Rough figures, taken from calculations and perturbed at random

One Nb atom in place of a host Hf atom with S at a site normally held by O as its nearest neighbour in monoclinic HfO2 was studied in approximate HSE06 (remark: some electrons of Nb_Hf–S_O(-2) may be the host's own; a level of Nb_Hf–S_O may be missing), where its energy released by the reaction Nb_Hf(-1) + S_O(-1) → Nb_Hf–S_O(-2) equals 0.5 eV.

The Al-on-La substitution and the O_i defect side by side in hexagonal La2O3 was studied in approximate HSE06 (remark: the host may rearrange around Al_La–O_i(+2)), where its energy of the +2/+1 transition below the conduction band bottom equals 4.27 eV.

Zr on the Y sublattice in the first coordination shell of the Al-on-Y substitution in bixbyite Y2O3 was studied in approximate HSE06, where its transition level above valence band (+1/0) equals 4.96 eV.

Within approximate HSE06, Te on Si's site next to interstitial N in diamond cubic Si [Fd-3m] is found to have a binding energy (positive if they attract) (Fermi level at mid-gap) of 1.54 eV.

Within approximate HSE06, Si on Hf's site next to Y on Hf's site in HfSiO4 [I41/amd] is found to have a CBM-referenced depth of ε(0/-1) of 6.37 eV.

Within approximate HSE06, O on N's site next to O on N's site in wurtzite GaN [P63mc] is found to have a binding energy (positive if they attract) (Fermi level at the conduction band's bottom) of 0.05 eV.

Within approximate HSE06, F on O's site next to Mo on In's site in bixbyite In2O3 is found to have a complex binding energy for total charge +4 of -1.3 eV.

The S_O-V_Zn complex in wurtzite ZnO [P63mc] was studied in approximate HSE06 (remark: S_O–v_Zn can rearrange into a lower defect), where its reaction energy gain for S_O(0) + v_Zn(+1) → S_O–v_Zn(+1) equals 2.92 eV.

Within approximate HSE06, diffusing Mn interstitials [+3] in crystalline InGaZnO4, with Ga and Zn ordered in rows (unpaired electrons: 4) (remark: In r2SCAN a form with the displaced host atom further from the guest, or the host further rearranged, lies up to 0.1 eV below the lowest compact form) is found to have a migration barrier (along [0 1 0]) of 1.23 eV.

Within approximate HSE06, the H_i-H_i complex in zinc-blende SiGe [F-43m] (an ordered alloy) is found to have a fixed-charge binding energy for H_i(-1) + H_i(+1) → H_i–H_i(0) of 1.76 eV.

Within approximate HSE06, the O monovacancy and a single Cl atom replacing O on neighbouring sites in cuprite (Cu2O) is found to have a binding energy with pair and constituents neutral of 0.59 eV.

B on Ga's site next to B on Ga's site in ZB GaAs was studied in approximate HSE06, where its equilibrium binding energy at mid-gap equals 0.13 eV.